Surrogate-model predictions

Formula	Symmetry	Case	Functional	Remark	Result
monoclinic gallium oxide	-	Mo_Ga-Mg_Ga complex	ML-estimated DFT-HSE06	shallow levels aren't counted	charge-state transition level (0/-) referenced to the VBM 3.6 eV
monoclinic zirconia	P2₁/c, #14	P_O-F_O complex	surrogate DFT-HSE06	-	binding energy (positive = bound) for (F_O–P_O)⁶⁺ from F_O⁺ + P_O⁵⁺ -0.45 eV
SiC	P63mc	Co migration by the vacancy mechanism, 4H, on Si's site, paired with a vacancy of Si, charge 0	ML-DFT-r2SCAN	-	migration barrier 3.93 eV
wurtzite gallium nitride	-	V_Ga-V_Ga complex	ML-DFT-HSE06	shallow levels aren't counted	charge-state transition level (0/-) referenced to the VBM 1.6 eV
A-lanthanum oxide	-	Nᵢ-Si_La complex	surrogate DFT-HSE06	-	binding energy (positive = bound) for neutral defects 3.05 eV
cubic diamond (carbon)	-	Oᵢ-Te_C complex	ML-DFT-HSE06	-	binding energy (positive = bound) for (Te_C–Oᵢ)²⁺ from Te_C²⁺ + Oᵢ⁰ 0.45 eV
polar orthorhombic hafnium oxide	Pca2₁, #29	Niᵢ-Sc_Hf complex	ML-predicted DFT-HSE06	shallow levels aren't counted	charge-state transition level (2-/3-) referenced to the VBM 5.54 eV
alpha-alumina	R3̄c, #167	Fᵢ-Mg_Al complex	ML-DFT-HSE06	-	binding energy (positive = bound) for neutral defects 1.11 eV
Si	Fd-3m	Ta migration by the interstitial mechanism, diamond-cubic, charge +3	ML-estimated DFT-r2SCAN	-	migration barrier 1.93 eV
wurtzite zinc oxide	-	Sᵢ diffusion, doubly negative	ML-predicted DFT-r2SCAN	-	migration barrier 1.07 eV
bixbyite In2O3	Ia-3	Cd on In's site next to Si on O's site	surrogate DFT-HSE06	shallow levels aren't counted	charge-state transition level (5+/3+) referenced to the VBM 1.74 eV
α-quartz silica	-	Cuᵢ-Ge_Si complex	estimated DFT-HSE06	shallow levels aren't counted	charge-state transition level (+/-) referenced to the VBM 5.02 eV
CuAu-I ordered InGaAs₂	-	vanadium in an interstitial position next to substitutional Fe on the Ga site, chemically ordered alloy	ML-DFT-HSE06	shallow levels aren't counted	charge-state transition level (+/0) under the CBM 0.09 eV
zincblende gallium phosphide	F4̄3m, #216	V_P-Sn_Ga complex	surrogate DFT-HSE06	-	binding energy (positive = bound) for (Sn_Ga–V_P)²⁺ from Sn_Ga⁺ + V_P⁺ 0.5 eV
2H-tungsten diselenide	-	V_Se-Ge_W complex	ML-DFT-HSE06	shallow levels aren't counted	charge-state transition level (-/2-) referenced to the VBM 0.95 eV
alpha-germanium	-	Bi_Ge-Au_Ge complex	surrogate DFT-HSE06	-	binding energy (positive = bound) for (Au_Ge–Bi_Ge)⁰ from Au_Ge⁻ + Bi_Ge⁺ 0.57 eV